Be4FeBRh8Au2 [I-4m2] was studied in ML-DFT (r2SCAN), where its solar absorptance of an opaque sample equals 37 %.

Y6RuTe2 [P-62m] was studied in ML-r²SCAN+rVV10, where its solar absorptance of an opaque sample equals 48 %.

Within ML-DFT (r2SCAN), ZrMn22 [Fd-3m] is found to have a solar absorptance of an opaque sample of 45 %.

Within ML-DFT (r2SCAN), CaPd2B [P6222] is found to have a solar absorptance of an opaque sample of 42 %.

Within ML-DFT (r2SCAN), Ba2AuSi3 [Fmmm] is found to have a solar absorptance of an opaque sample of 59 %.

Ti5Sn2C3 [R-3m] was studied in ML-DFT (r2SCAN), where its solar absorptance of an opaque sample equals 46 %.

Within ML-DFT (r2SCAN), Ra4Ir2O9 [C2] is found to have a solar absorptance of an opaque sample of 80 %.

InSnSb [P63mc] was studied in ML-r²SCAN+rVV10, where its solar absorptance of an opaque sample equals 26 %.

Within ML-r²SCAN+rVV10, Sr7Bi12BAu8 [P-1] is found to have a solar absorptance of an opaque sample of 45 %.

Within ML-DFT (r2SCAN), Co2CdRu [P4/mmm] is found to have a solar absorptance of an opaque sample of 35 %.

Within ML-DFT (r2SCAN), Au2InTe [R-3m] is found to have a solar absorptance of an opaque sample of 24 %.

Within ML-DFT (r2SCAN), NiCu3Al4 [Im-3m] is found to have a solar absorptance of an opaque sample of 32 %.